Rough figures, taken from calculations and perturbed at random

We ran approximate r2SCAN on C migration by the vacancy mechanism in Ge (space group Fd-3m) (diamond-cubic, on Ge's site, paired with a vacancy of Ge, charge -2) and found that its migration enthalpy (in all three dimensions) is 2.3 eV.

When Sn_Sc + V_Sc complex with charge -2 in Sc2O3 (space group Ia-3) (bixbyite) is calculated with approximate r2SCAN, the activation energy for migration (in all three dimensions) is 3.18 eV.

When H in interstitial configuration [+1] in ZnSe (space group F-43m) (zinc-blende) is calculated with approximate r2SCAN, the kinetic barrier to long-range diffusion (in all three dimensions) is 0.04 eV.

When Ge_i carrying total charge +4 in GaN (space group P63mc) (wurtzite) is calculated with approximate r2SCAN (remark: In r2SCAN a form with the displaced host atom further from the guest, or the host further rearranged, lies up to 0.5 eV below the lowest compact form), the energy barrier for diffusion (excluding formation) (within the (0 0 1) plane) is 1.82 eV.

We ran approximate r2SCAN on the La interstitial in the +3 charge state in InGaZnO4 (space group P2/m) (ordered crystalline) (remark: In r2SCAN another form that isn't compact lies up to 0.5 eV below the one that the barrier counts from) and found that its long-range migration barrier (along [0 1 0]) is 2.04 eV.

When the +1 state of the interstitial Fe atom in θ-Al2O3 (unpaired electrons: 3) is calculated with approximate HSE06, the long-range migration barrier (along [0 1 0]) is 0.16 eV.

We ran approximate r2SCAN on Al_Ga + V_Ga complex carrying total charge -3 in GaAs (zinc-blende) and found that its migration barrier (in all three dimensions) is 1.99 eV.

We ran approximate HSE06 on migration of interstitial N in WS2 (space group P63/mmc) (bulk 2H, charge -1) and found that its long-range migration barrier (within the (0 0 1) plane) is 2.42 eV.

When diffusing P interstitials in the +1 charge state in GaSb (space group F-43m) (zinc-blende) is calculated with approximate r2SCAN, the energy barrier for diffusion (excluding formation) (in all three dimensions) is 0.13 eV.

We ran approximate r2SCAN on Mo_Ru bound to a nearest-neighbour Ru vacancy in Ru (hcp) and found that its migration enthalpy (in all three dimensions) is 2.42 eV.

We ran approximate r2SCAN on the +2 state of W_int in LaAlO3 (space group R-3c) (rhombohedral, unpaired electrons: 2) (remark: If the spin changes on the way, to 0 unpaired electrons, the barrier in r2SCAN could be as low as 1.05 eV, or lower if opposite spins part; If the spin changes on the way, to 0 unpaired electrons, the barrier in HSE06 could be as low as 1.02 eV, or lower if opposite spins part) and found that its long-range migration barrier (along [1 2 -1]) is 1.61 eV.

When Al(i), q = +3 in orthorhombic YF3 is calculated with approximate r2SCAN, the energy barrier for diffusion (excluding formation) (along [0 1 0]) is 2.16 eV.

We ran approximate r2SCAN on Cu atom at an interstitial site in charge state +2 in GeO2 (α-quartz, unpaired electrons: 1) and found that its energy barrier for diffusion (excluding formation) (along [0 0 1]) is 0.49 eV.

When Zr on interstitial sites in charge state +4 in TiO2 (space group P42/mnm) (rutile) is calculated with approximate r2SCAN (remark: In r2SCAN a form with the displaced host atom further from the guest, or the host further rearranged, lies up to 0.5 eV below the lowest compact form), the energy barrier for diffusion (excluding formation) (along [0 0 1]) is 1.72 eV.

When the +4 state of C_i in bixbyite Y2O3 is calculated with approximate r2SCAN, the migration barrier (in all three dimensions) is 2.49 eV.

We ran approximate r2SCAN on Mo on interstitial sites carrying total charge +2 in WSe2 (space group P63/mmc) (bulk 2H, unpaired electrons: 4) (remark: r2SCAN's barrier changed by -0.13 eV from the smaller supercell to the larger, so it may not be converged in the cell's size) and found that its energy barrier for diffusion (excluding formation) (within the (0 0 1) plane) is 0.95 eV.

We ran approximate HSE06 on N(O) diffusing via V(O) in the +1 charge state in In2O3 (bixbyite) and found that its hopping barrier for long-range diffusion (in all three dimensions) is 1.49 eV.

When O_S with a neighbouring V_S in the 0 charge state in MoS2 (space group P63/mmc) (bulk 2H) is calculated with approximate r2SCAN (remark: At the highest saddle the closed shell isn't the lowest electronic state; If the spin changes on the way, to 2 unpaired electrons, the barrier in r2SCAN could be as low as 2.74 eV; If the spin changes on the way, to 2 unpaired electrons, the barrier in HSE06 could be as low as 2.54 eV), the migration barrier (within the (0 0 1) plane) is 2.46 eV.

When Ge interstitial with charge +2 in cuprite Cu2O is calculated with approximate r2SCAN, the migration enthalpy (in all three dimensions) is 0.49 eV.

When Pd_Ni bound to a nearest-neighbour Ni vacancy in fluorite-type NiSi2 is calculated with approximate r2SCAN (remark: In r2SCAN the search met a form with two or more host atoms on other elements' sites, 2.0 eV under the path's top), the migration barrier (in all three dimensions) is 2.78 eV.

We ran approximate r2SCAN on the interstitial Pt atom in the 0 charge state in wurtzite AlN and found that its long-range migration barrier (within the (0 0 1) plane) is 1.29 eV.

When Re_Ti + V_Ti complex in Ti (space group P63/mmc) (hcp) is calculated with approximate r2SCAN, the diffusion barrier (within the (0 0 1) plane) is 0.87 eV.

We ran approximate HSE06 on vacancy-mediated oxygen diffusion in SiC (space group F-43m) (3C, on C's site, paired with a vacancy of C, charge +2) and found that its kinetic barrier to long-range diffusion (in all three dimensions) is 4.99 eV.

We ran approximate r2SCAN on the Au_Mo–V_Mo complex in Mo (space group Im-3m) (bcc) and found that its hopping barrier for long-range diffusion (in all three dimensions) is 1.5 eV.